Surrogate-model predictions

Calculations on the body-centered cubic Ta(110)/NaCl-type InTe(100) interface with ML-predicted r2SCAN+rVV10 yield a work of separation W_sep of 2.43 J m⁻².
Calculations on the hexagonal AuSn(10-11)/trigonal BiPO4(10-10) interface with ML-predicted r2SCAN+rVV10 (remark: this method failed a lab check: work of separation) yield a work of separation W_sep of 0.64 J m⁻².
With ML-predicted r2SCAN+rVV10, we obtain for the A15 W(110)/cubic K2SnCl6(110) interface (remark: this method failed a lab check: work of separation) a work of separation W_sep of 1.47 J m⁻².
With ML-predicted r2SCAN+rVV10, we obtain for Pm-3m HfRu(110) on Fm-3m ZrB12(110) a work of separation W_sep of 4.42 J m⁻².
Calculations on P63/mmc Mo2GaC(0001) on Cmcm YGe3(001) with ML-predicted r2SCAN+rVV10 yield a work of separation W_sep of 3.73 J m⁻².
With ML-predicted r2SCAN+rVV10, we obtain for the hexagonal CuScO2(11-22)/cubic LiBr(110) interface a work of separation W_sep of 0.99 J m⁻².
Calculations on the α-Tl(10-11)/orthorhombic BeSiN2(010) interface with ML-predicted r2SCAN+rVV10 (remark: this method failed a lab check: work of separation) yield a work of separation W_sep of 0.77 J m⁻².
Calculations on the trigonal Co2AlSi2(0001)/body-centered cubic Ta(110) interface with ML-predicted r2SCAN+rVV10 yield a work of separation W_sep of 4.46 J m⁻².
With ML-predicted r2SCAN+rVV10, we obtain for P-3m1 MgI2(0001) on P42/nmc ZrO2(001) a work of separation W_sep of 0.28 J m⁻².
With ML-predicted r2SCAN+rVV10, we obtain for the NiAs-type RhTe(10-11)/tetragonal Hf3Te2(001) interface a work of separation W_sep of 0.72 J m⁻².
Calculations on the cubic Laves phase PrMg2(100)/B2 NdCd(100) interface with ML-predicted r2SCAN+rVV10 yield a work of separation W_sep of 1.85 J m⁻².
With ML-predicted r2SCAN+rVV10, we obtain for the orthorhombic ScAlN2(010) [wurtzite (10-10)]/α-CaF2(111) interface a work of separation W_sep of 1.03 J m⁻².